Estimated by a model fitted to DFT

P4/mmm TaRu(111) on P-6m2 NbN(10-10) | surrogate r2SCAN+rVV10 | separation work: 3.8 J/m²